Machine-learning estimates for real and hypothetical materials:

- Zr$_{4}$C$_{2}$As (space group #63): ML-r2SCAN predicted band-gap energy 0.0 eV